Machine-learning estimates, not calculations

monoclinic HfO2, one Na atom in place of a host Hf atom as a nearest neighbour of a vacant Hf site | ML-HSE06 (remark: shallow levels aren't counted) | location of ε(-1/-3) above the valence band edge: 1.88 eV
3C-SiC, nearest-neighbor pair of lithium on the carbon site and a beryllium atom occupying a carbon site | ML-HSE06 (remark: shallow levels aren't counted) | ε(-1/-2) − E_V: 1.94 eV